Machine-learning estimates, not calculations

estimated HSE06 hybrid DFT predicts that interstitial C next to interstitial H in alpha-Al2O3 [R-3c] has a binding energy (positive if they attract) (C_i(+2) + H_i(+1) → C_i–H_i(+3)) of -0.18 eV. ML-predicted HSE06 hybrid DFT gives the Cl_N-V_Ga associate in GaN a binding energy (positive if they attract) (Cl_N(+2) + v_Ga(-3) → Cl_N–v_Ga(-1)) of 4.7 eV. estimated HSE06 hybrid DFT predicts that the Fe_i-O_i associate in 4H-CSi has a binding energy (positive if they attract) (Fe_i(+1) + O_i(0) → Fe_i–O_i(+1)) of 1.02 eV. ML-estimated HSE06 hybrid DFT gives the I_O-Ta_Hf associate in monoclinic HfO2 a binding energy (positive if they attract) (I_O(-1) + Ta_Hf(-1) → I_O–Ta_Hf(-2)) of 0.91 eV. surrogate HSE06 hybrid DFT predicts that the Re_Zn-Sr_Zn associate in GaInO4Zn [#10] (an ordered alloy) has a binding energy (positive if they attract) (Re_Zn(+4) + Sr_Zn(0) → Re_Zn–Sr_Zn(+4)) of 0 eV. surrogate HSE06 hybrid DFT gives the C_Si-Si_i associate in Si a binding energy (positive if they attract) (C_Si(0) + Si_i(+2) → C_Si–Si_i(+2)) of 0.77 eV. surrogate HSE06 hybrid DFT gives the Ge_Ga-Cl_i associate in beta-Ga2O3 a binding energy (positive if they attract) (Ge_Ga(+1) + Cl_i(+1) → Ge_Ga–Cl_i(+2)) of -0.46 eV. ML-predicted HSE06 hybrid DFT predicts that the Nb_Mg-Na_i associate in MgO has a binding energy (positive if they attract) (between neutral defects) of 0.58 eV.